# Properties predicted by machine learning

Ba2Ni5F14 (space group C2/c), Ba and Ni on each other's sites, charge: 0
functional: ML-DFT-r2SCAN
energy cost of swapping two nearby atoms: 3.31 eV

CaF2(111)/SiC(111)A [F-43m] interface, fit 2
functional: ML-r²SCAN+rVV10 with HSE06 band edges
VBM of the film relative to the substrate: -5.69 eV

LaWO5 (space group P1)
functional: ML-DFT-r2SCAN
ε_inf: 3.99

PrSm3 (space group I4/mmm, tetragonal), (100)-oriented surface
functional: ML-DFT-r2SCAN
workfunction: 2.85 eV

HfO2 covered by W3Cr, interfacial oxygen 4.5 nm⁻²
functional: ML-DFT-r2SCAN
remark: a learned potential made the glass; this method failed a lab check
Φm,eff: 4.16 eV

1L-MoTe2 contacted by NiSi2(111)
functional: ML-r²SCAN+rVV10
work of separation without relaxation: 0.44 J m⁻²

ZrNi2Ga/H-terminated diamond(110)
functional: ML-r²SCAN with HSE06 band edges
remark: this method failed a lab check
barrier height ΦBn: 4.85 eV

SrVO3/GaN(000-1)
functional: ML-r²SCAN with HSE06 band edges
remark: this method failed a lab check
barrier height ΦBn: 2.44 eV